Estimated by a model fitted to DFT

According to estimated r²SCAN+rVV10, the orthorhombic ScGe(111)/cubic La(111) interface has a work of separation of 1.98 J/m².
According to estimated r²SCAN+rVV10, the cubic TiIr₃(110)/orthorhombic SrSn(111) interface has a work of separation of 3.07 J/m².